(10-14)-oriented SrRu<sub>2</sub>O<sub>8</sub> surface (R-3) by ML-DFT (PBEsol) => work function Φ 6.0 eV
(001)-oriented BaIn<sub>2</sub>Pt surface (Cmcm) by ML-r2SCAN meta-GGA => work function Φ 3.6 eV